Surrogate-model predictions

Compound, Theory, Remark, Result
PtGe(001) [Pnma]/ZrGeO4(103) [I4_1/a], ML-predicted r²SCAN+rVV10, this method failed a lab check: work of separation, work per unit area to separate the interface into two free surfaces 1.36 J m⁻²
YMg(110) [Pm-3m]/Bi2Te2Se(0001) [R-3m], ML-predicted r²SCAN+rVV10, this method failed a lab check: work of separation, work per unit area to separate the interface into two free surfaces 1.61 J m⁻²
P4/nmm ZrSiS(001) on R3m GeTe(11-20), ML-predicted r²SCAN+rVV10, this method failed a lab check: work of separation, work per unit area to separate the interface into two free surfaces 0.39 J m⁻²
fluorite-structured NiSi2(110)/Al(001) interface, ML-predicted r²SCAN+rVV10, "this method has passed no lab check, and failed one on pairs that react", reversible work per unit area to separate the interface into two free surfaces 2.09 J m⁻²
Be(10-11) [P6_3/mmc]/NaInSe2(10-14) [R-3m], ML-predicted r²SCAN+rVV10, this method failed a lab check: work of separation, work per unit area to separate the interface into two free surfaces 0.86 J m⁻²
Mo3Si(110) [Pm-3n]/Rb2PtCl6(110) [Fm-3m], ML-predicted r²SCAN+rVV10, this method failed a lab check: work of separation, work per unit area to separate the interface into two free surfaces 1.93 J m⁻²
KN3(001) [I4/mcm]/Cu3TaTe4(100) [P-43m], ML-predicted r²SCAN+rVV10, -, work per unit area to separate the interface into two free surfaces 0.41 J m⁻²
Y2C3(100) [I-43d]/ZrSi(010) [Cmcm], ML-predicted r²SCAN+rVV10, -, work per unit area to separate the interface into two free surfaces 1.84 J m⁻²
Fe3O4(110) [Fd-3m]/LaSn3(110) [Pm-3m], ML-predicted r²SCAN+rVV10, -, work per unit area to separate the interface into two free surfaces 1.44 J m⁻²
Pm-3m NiAl(110) on I4/mcm Co2B(211), ML-predicted r²SCAN+rVV10, -, work per unit area to separate the interface into two free surfaces 4.08 J m⁻²
Ba3SnO(100) [Pm-3m]/Ni3N(0001) [P6_322], ML-predicted r²SCAN+rVV10, -, work per unit area to separate the interface into two free surfaces 2.34 J m⁻²
Nb5B6(010) [Cmmm]/NiF2(110) [P4_2/mnm], ML-predicted r²SCAN+rVV10, this method failed a lab check: work of separation, work per unit area to separate the interface into two free surfaces 1.48 J m⁻²
ScSe(100) [Fm-3m]/YI3(0001) [R-3], ML-predicted r²SCAN+rVV10, this method failed a lab check: work of separation, work per unit area to separate the interface into two free surfaces 0.3 J m⁻²
Pm-3m LaPd3(100) on P4/mbm Mo3B2(201), ML-predicted r²SCAN+rVV10, -, work per unit area to separate the interface into two free surfaces 3.72 J m⁻²
Pmc21 AlGaN2(010) [wurtzite (10-10)] on F-43m SiC(111)B, ML-predicted r²SCAN+rVV10, -, work per unit area to separate the interface into two free surfaces 3.03 J m⁻²
TaIr3(110) [Pm-3m]/NbGa3(001) [I4/mmm], ML-predicted r²SCAN+rVV10, -, work per unit area to separate the interface into two free surfaces 4.65 J m⁻²
P63/mmc Er(0001) on Pn-3m SiC2N4(111), ML-predicted r²SCAN+rVV10, this method failed a lab check: work of separation, work per unit area to separate the interface into two free surfaces 2.26 J m⁻²
P4/mmm NbRu(110) on P4mm BaTiO3(100), ML-predicted r²SCAN+rVV10, this method failed a lab check: work of separation, work per unit area to separate the interface into two free surfaces 2.57 J m⁻²
FeSi-structured RhSi(001)/Mo(110) interface, ML-predicted r²SCAN+rVV10, "this method has passed no lab check, and failed one on pairs that react", reversible work per unit area to separate the interface into two free surfaces 4.16 J m⁻²
Mo2C(010) [Pbcn]/LaZn(110) [Pm-3m], ML-predicted r²SCAN+rVV10, -, work per unit area to separate the interface into two free surfaces 3.41 J m⁻²
Pmmn Cu3Al(001) on P42/mnm MoO2(100), ML-predicted r²SCAN+rVV10, -, work per unit area to separate the interface into two free surfaces 1.39 J m⁻²
CuCl(110) [F-43m]/TiO2(101) [I4_1/amd], ML-predicted r²SCAN+rVV10, -, work per unit area to separate the interface into two free surfaces 0.69 J m⁻²
Ta6S(100) [C2/c]/Ti2InN(0001) [P6_3/mmc], ML-predicted r²SCAN+rVV10, -, work per unit area to separate the interface into two free surfaces 4.02 J m⁻²
C2/m TaSb2(001) on I4/mmm Y2BiO2(103), ML-predicted r²SCAN+rVV10, -, work per unit area to separate the interface into two free surfaces 1.63 J m⁻²
Pm-3m ZrRh3(111) on P-6m2 WN(10-10), ML-predicted r²SCAN+rVV10, -, work per unit area to separate the interface into two free surfaces 3 J m⁻²
FeSe2(101) [Pnnm]/BaSnO3(110) [Pm-3m], ML-predicted r²SCAN+rVV10, -, work per unit area to separate the interface into two free surfaces 1.23 J m⁻²
Pnma NiSi(001) on I4/mcm Zr2Si(101), ML-predicted r²SCAN+rVV10, -, work per unit area to separate the interface into two free surfaces 3.95 J m⁻²
B-terminated rhombohedral MoB2-structured MoB2(0001)/TiAl(101) interface, ML-predicted r²SCAN+rVV10, "this method has passed no lab check, and failed one on pairs that react", reversible work per unit area to separate the interface into two free surfaces 4.57 J m⁻²
Fm-3m TiC(100) on P-3m1 Ag2F(01-11), ML-predicted r²SCAN+rVV10, -, work per unit area to separate the interface into two free surfaces 1.87 J m⁻²
ScGe2(010) [Cmcm]/Pd7Se2(001) [P2_1/c], ML-predicted r²SCAN+rVV10, -, work per unit area to separate the interface into two free surfaces 3.28 J m⁻²
Pd3Sn(111) [Pm-3m]/TaN(11-20) [P-6m2], ML-predicted r²SCAN+rVV10, -, work per unit area to separate the interface into two free surfaces 3.22 J m⁻²
C2/m TiO(20-1) on Pmmn TaNi3(010), ML-predicted r²SCAN+rVV10, -, work per unit area to separate the interface into two free surfaces 3.4 J m⁻²